Properties predicted by machine learning for known or invented materials (not first-principles results).

[ML-r²SCAN+rVV10] Zr0.84Hf0.16O2 glass (remark: a learned potential made the glass): dens. = 6.17 g/cm^3
[ML-r2SCAN] K4Ba10CuNb15O50 in P2/m: modulus of rigidity (G) = 48.1 GPa
[ML-HSE06] CsLiHfS3 in Cmcm, (110) surface, from the bulk band edges: ionization potential = 4.73 eV
[ML-r2SCAN] barium nickel germanide (BaNi5Ge2) in Immm: free-carrier plasma frequency = 3.26 eV